- Al(100)/PrSF(001) contact: ML-r²SCAN+rVV10 with HSE06 band edges (remark: this method failed a lab check; 4f levels left out) φBn -0.24 eV